Learned estimates of DFT results for real and hypothetical materials (not simulated directly):

| crystal | symmetry | functional | m_h* [m_e] |
|---|---|---|---|
| trigonal CaSnF6 | No. 149 | ML-r²SCAN | 19.5 |
| monoclinic Gd3Y13O24 | No. 5 | ML-r²SCAN | 6.9 |
| tetragonal CsLa3V2Sn4S18 | No. 142 | ML-r²SCAN+rVV10 | 4.4 |
| H27C36NO3F4 | P4212 | ML-r²SCAN+rVV10 | 10.6 |
| KB(C2O4)2·2H2O | P6222 | ML-r²SCAN+rVV10 | 14.0 |
| monoclinic CsTa(PO4)2 | No. 12 | ML-r²SCAN | 6.0 |
| monoclinic AgTl2PaSe4 | No. 10 | ML-r²SCAN+rVV10 | 0.50 |
| Rb6HBr3F2 | I422 | ML-r²SCAN+rVV10 | 9.5 |
| trigonal ScTiSbO6 | No. 149 | ML-r²SCAN | 3.20 |
| monoclinic Sn5S2I6 | No. 12 | ML-r²SCAN+rVV10 | 0.69 |
| cubic Rb2KLuH6 | No. 225 | ML-r²SCAN | 1.54 |
| ZnHfF6 | I4/mmm | ML-r²SCAN | 1.54 |